However they are worded, all statements below give machine-learned estimates of the named method's results, not calculations or measurements. Some random noise has been added.

The value we adopt for the estimated r2SCAN relaxed work of separation (cost per unit area of detaching the film, with the impurity on the more favourable face) of Nb(110) deposited over H at 1.00 monolayer coverage on Ta-ended tungsten carbide-type TaN(0001) (remark: not checked against measurements) is 3.2 J m⁻².
The estimated r2SCAN prediction for the impurity-modified work of separation of KCl(001) coated with Sn(100), with C at an areal density of 6.9 nm^-2 at the boundary (remark: not checked against measurements) is about 0.10 J m⁻².
The estimated r2SCAN+rVV10 prediction for the separation energy per unit area (after relaxation, impurity kept on the side that minimizes the energy) of Bi(0001)/NiSi(210) with F at an areal density of 6.4 nm^-2 between film and substrate (remark: this method has passed no lab check, and failed one on pairs that react) is about 0.4 J m⁻².
At the estimated r2SCAN+rVV10 level, the relaxed separation work for the Sb(0001)/CoSi2(110) interface with H at 4.2 atoms per nm² (remark: this method has passed no lab check, and failed one on pairs that react) is about 0.98 J m⁻².
In estimated r2SCAN+rVV10, the work of separation after relaxation associated with a layer of Ru(0001) on a substrate of Pd2Si(11-21) with B at 0.12 monolayer coverage sandwiched between them (remark: this method has passed no lab check, and failed one on pairs that react) is about 4.5 J m⁻².
Using estimated r2SCAN+rVV10, we find that the work of separation (relaxed, with the impurity staying on whichever surface gives the lower energy) for a film of NiAl(110) on MoSi2(001) with 9.8 C atoms per square nanometre at the interface (remark: this method has passed no lab check, and failed one on pairs that react) is 2.3 J m⁻².
The predicted work of separation (relaxed, with the impurity staying on whichever surface gives the lower energy) for Ag(001) bonded to VC(001) with a sheet density of 2.6e14 S atoms per cm² in between (remark: this method has passed no lab check, and failed one on pairs that react), using estimated r2SCAN+rVV10, is 0.49 J m⁻².
If estimated r2SCAN+rVV10 is used for Au(001) on VB(111) with 13.3 atoms/nm² of H trapped beneath the film (remark: this method has passed no lab check, and failed one on pairs that react), the resulting work of adhesion (energy per area to part the interface into relaxed surfaces, leaving the impurity where the energy is lower) is 1.4 J m⁻².
For the relaxed separation energy per unit area for Os(0001) on YF3(001) with 13.8 S atoms per square nanometre where the two meet (remark: this method failed a lab check: a work of adhesion's change between two substrates), the estimated r2SCAN+rVV10 value is about 0.43 J m⁻².
For an overlayer of Ru(0001) on IrSi(011) with 7.0 atoms of N per square nanometre at the buried interface (remark: not checked against measurements), the relaxed film-substrate work of separation at the estimated r2SCAN level of theory is 1.6 J m⁻².
The value we adopt for the estimated r2SCAN+rVV10 relaxed separation work of an interface holding 9.1 atoms/nm² of B between Cd(0001) and polar orthorhombic hafnia-type ZrO2(100) (remark: this method failed a lab check: a work of adhesion's change between two substrates) is 0.60 J m⁻².
For reference, the estimated r2SCAN separation energy per unit area (after relaxation, impurity kept on the side that minimizes the energy) for Sn(100) deposited over O at 1/3 monolayer coverage on TaC(001) (remark: not checked against measurements) is 0.3 J m⁻².
Modelling the Mo(110)/ZrN(110) junction incorporating O at a coverage of 1/2 ML (remark: this method has passed no lab check, and failed one on pairs that react) with estimated r2SCAN+rVV10, one finds that the relaxed adhesion energy (work per area to split the interface, minimized over which surface keeps the impurity) is 1.60 J m⁻².
